Within ML-r2SCAN+rVV10, the (105) surface of orthorhombic Sc5Sb4Te in Immm is found to have a surface energy γ of 0.71 J/m^2. tetragonal MoPr2O6 in I41/acd (for T = 300 K) was studied in ML-r²SCAN, where its lattice thermal conductivity κl in the absence of isotopic disorder equals 3.13 W m-1 K-1. Within ML-r2SCAN+U, orthorhombic Ru3O7 in I212121 is found to have a formation energy per atom of -1.01 eV atom⁻¹. Within ML-r2SCAN with HSE06 band edges, IrSn deposited on Ge (111) (remark: this method failed a lab check) is found to have an n-SBH of 0.70 eV.